Neural-network predictions for known or invented materials (not first-principles results).

Compound; Space group; System; Theory; Defect formation energy E_form of a closely spaced antisite pair [eV]
gallium tantalate; Cmmm; pair of Ga_Ta and Ta_Ga antisite defects, charge: 0; ML-r2SCAN+U; 0.7
iron trigallide; P42/mnm; pair of Ga_Fe and Fe_Ga antisite defects, charge: 0; ML-r²SCAN; 3.4